Machine-learning estimates, not calculations

{"compound": "Nd (0001)/ThNi2 (0001) junction", "method": "ML-r²SCAN+rVV10", "work of separation [J m-2]": 3.19}
{"compound": "PdCu3 (111)/Ba5Nb4O15 (0001) junction", "method": "ML-r²SCAN+rVV10", "remark": "this method failed a lab check: work of separation", "work of separation [J m-2]": 0.7}
{"compound": "LaCuO3 (10-14)/MnAs (10-10) junction", "method": "ML-r²SCAN+rVV10", "work of separation [J m-2]": 2.54}
{"compound": "ZrTe (11-20)/Cr3Si (100) junction", "method": "ML-r²SCAN+rVV10", "work of separation [J m-2]": 2.62}